Q: What does ML-DFT-r2SCAN give for BaSrCu2S3 (space group P21) (remark: without LO-TO splitting)?
A: The ω_max(Γ) is 306 cm⁻¹.

Q: What does ML-r2SCAN+U give for MgAg3AsF14 (space group P3, no. 143) (remark: without LO-TO splitting)?
A: The ω_max(Γ) is 664 cm⁻¹.

Q: What does ML-DFT-r2SCAN give for Cs2PbZnO4 (space group I-4, no. 82) (remark: without LO-TO splitting)?
A: The ω_max(Γ) is 605 cm⁻¹.

Task: estimate the ML-r2SCAN+rVV10 result for Mn2Ga2O5 (space group P-1) (remark: without LO-TO splitting).
Answer: ω_max(Γ) 700 cm⁻¹

Q: What does ML-DFT-r2SCAN give for Cu3IrO5 (space group P2_1, no. 4) (remark: without LO-TO splitting)?
A: The ω_max(Γ) is 671 cm⁻¹.

Q: What does ML-r2SCAN+U give for CrOsO4 (space group I4_1md, no. 109) (remark: without LO-TO splitting)?
A: The ω_max(Γ) is 790 cm⁻¹.

Task: estimate the ML-r2SCANh result for Ca2InPN4 (space group I-4, no. 82) (remark: without LO-TO splitting).
Answer: ω_max(Γ) 923 cm⁻¹

Q: What does ML-r2SCANh give for YMgTaO5 (space group C2/c, no. 15) (remark: without LO-TO splitting)?
A: The ω_max(Γ) is 868 cm⁻¹.

Q: What does ML-r2SCAN+U give for YMnGaO5 (space group Pbam, no. 55) (remark: without LO-TO splitting)?
A: The ω_max(Γ) is 766 cm⁻¹.

Q: What does ML-DFT-r2SCAN give for Li8AlB3O10 (space group P6_3/m, no. 176) (remark: without LO-TO splitting)?
A: The ω_max(Γ) is 1341 cm⁻¹.

Task: estimate the ML-DFT-r2SCAN result for trirubidium hydrogen diselenate (Rb3HSe2O8) (space group C2/c, no. 15) (remark: without LO-TO splitting).
Answer: ω_max(Γ) 1583 cm⁻¹

Q: What does ML-DFT-r2SCAN give for rubidium hydride (RbH) (space group Fm-3m, no. 225) (remark: without LO-TO splitting)?
A: The ω_max(Γ) is 425 cm⁻¹.

Q: What does ML-r2SCAN+rVV10 give for Ag3TaTe4 (space group I-42m) (remark: without LO-TO splitting)?
A: The ω_max(Γ) is 193 cm⁻¹.

Q: What does ML-r2SCAN+rVV10 give for rubidium tetrachloroaurate (RbAuCl4) (space group C2/c, no. 15) (remark: without LO-TO splitting)?
A: The ω_max(Γ) is 354 cm⁻¹.

Q: What does ML-DFT-r2SCAN give for InBi2ScTe6 (space group R3) (remark: without LO-TO splitting)?
A: The ω_max(Γ) is 199 cm⁻¹.

Task: estimate the ML-r2SCANh result for MgMoO4 (space group P2/c) (remark: without LO-TO splitting).
Answer: ω_max(Γ) 913 cm⁻¹

Q: What does ML-DFT-r2SCAN give for Sr2Pd3S8 (space group R-3m, no. 166) (remark: without LO-TO splitting)?
A: The ω_max(Γ) is 380 cm⁻¹.

Task: estimate the ML-r2SCAN+rVV10 result for Cs2CdBr4 (space group I4/mmm) (remark: without LO-TO splitting).
Answer: ω_max(Γ) 169 cm⁻¹

Task: estimate the ML-r2SCAN+U result for AgSr(SeO4)F (space group P-1, no. 2) (remark: without LO-TO splitting).
Answer: ω_max(Γ) 862 cm⁻¹

Q: What does ML-r2SCAN+U give for NaCr3(SO4)2(OH)6 (space group C2, no. 5) (remark: without LO-TO splitting)?
A: The ω_max(Γ) is 3707 cm⁻¹.

Task: estimate the ML-r2SCANh result for Sr2Y3Ag2Sb3Se12 (space group Cmcm) (remark: without LO-TO splitting).
Answer: ω_max(Γ) 226 cm⁻¹

Q: What does ML-DFT-r2SCAN give for BaRuGe2 (space group Immm, no. 71) (remark: without LO-TO splitting)?
A: The ω_max(Γ) is 262 cm⁻¹.

Q: What does ML-DFT-r2SCAN give for Fe3Sn2Te2MoRu4 (space group P2_12_12_1, no. 19) (remark: without LO-TO splitting)?
A: The ω_max(Γ) is 270 cm⁻¹.

Q: What does ML-r2SCAN+U give for MnAgO4·H2O (space group C2/c) (remark: without LO-TO splitting)?
A: The ω_max(Γ) is 3241 cm⁻¹.

Task: estimate the ML-r2SCAN0 result for CsYHf2O6 (space group P-4, no. 81) (remark: without LO-TO splitting).
Answer: ω_max(Γ) 785 cm⁻¹

Task: estimate the ML-DFT-r2SCAN result for LaFO (space group P4/nmm, no. 129) (remark: without LO-TO splitting).
Answer: ω_max(Γ) 457 cm⁻¹

Q: What does ML-r2SCAN+rVV10 give for CsAcS2 (space group P63/mmc) (remark: without LO-TO splitting)?
A: The ω_max(Γ) is 254 cm⁻¹.

Task: estimate the ML-r2SCAN+rVV10 result for rubidium bromide (RbBr) (space group Fm-3m, no. 225) (remark: without LO-TO splitting).
Answer: ω_max(Γ) 105 cm⁻¹

Task: estimate the ML-DFT-r2SCAN result for YRuRh2Ga4 (space group R-3m, no. 166) (remark: without LO-TO splitting).
Answer: ω_max(Γ) 256 cm⁻¹

Task: estimate the ML-DFT-r2SCAN result for AgNaSmTaO5 (space group P4/nmm, no. 129) (remark: without LO-TO splitting).
Answer: ω_max(Γ) 822 cm⁻¹

Task: estimate the ML-r2SCAN+rVV10 result for K2H26C25S5O14 (space group P-1, no. 2) (remark: without LO-TO splitting).
Answer: ω_max(Γ) 3557 cm⁻¹

Task: estimate the ML-DFT-r2SCAN result for Mn(C2H4)(SO4) (space group Pccn, no. 56) (remark: without LO-TO splitting).
Answer: ω_max(Γ) 3267 cm⁻¹